Neural-network predictions for materials that may not exist

When Zn (0001)/1L MoSe2 is calculated with ML-r2SCAN+rVV10 with HSE06 band edges (remark: this method failed a lab check), the n-type SBH is 0.6 eV. When Pb (111)/1L SnS2 is calculated with ML-r2SCAN+rVV10 with HSE06 band edges (remark: this method failed a lab check), the n-type SBH is 0.2 eV. We ran ML-r2SCAN+rVV10 with HSE06 band edges on monolayer MoS2 on W(100) (remark: this method failed a lab check) and found that its n-type SBH is 0.8 eV. When TiSe2/1L SnSe is calculated with ML-r2SCAN+rVV10 with HSE06 band edges (remark: this method failed a lab check), the n-type SBH is 1.5 eV. When TiC (100)/1L ZrSe2 is calculated with ML-r2SCAN+rVV10 with HSE06 band edges (remark: this method failed a lab check), the n-type SBH is 0.3 eV. When TaS2/1L PdSe2 is calculated with ML-r2SCAN+rVV10 with HSE06 band edges (remark: this method failed a lab check), the n-type SBH is 1.8 eV. When Cu3Au (111)/1L ZrSe2 is calculated with ML-r2SCAN+rVV10 with HSE06 band edges (remark: this method failed a lab check), the n-type SBH is 0.2 eV. When As (0001)/1L GeSe is calculated with ML-r2SCAN+rVV10 with HSE06 band edges (remark: this method failed a lab check), the n-type SBH is 1.2 eV. We ran ML-r2SCAN+rVV10 with HSE06 band edges on In (101)/1L MoTe2 (remark: this method failed a lab check) and found that its n-type SBH is 0.4 eV. When CuZn (110)/1L GaS is calculated with ML-r2SCAN+rVV10 with HSE06 band edges (remark: this method failed a lab check), the n-type SBH is 0.9 eV. We ran ML-r2SCAN+rVV10 with HSE06 band edges on ZrC (100)/1L HfSe2 (remark: this method failed a lab check) and found that its n-type SBH is 0.2 eV. We ran ML-r2SCAN+rVV10 with HSE06 band edges on Td-MoTe2/1L MoSi2N4 (remark: this method failed a lab check) and found that its n-type SBH is 1.0 eV.